(10-11) NbVMn₂Co₄ surface [R3, rhombohedral] / ML-DFT (r2SCAN) / γ_surf 2.57 J m⁻²
(310) Gd₃Ru₆Ga₂ surface [Im-3m, cubic] / ML-DFT (r2SCAN) / γ_surf 1.71 J m⁻²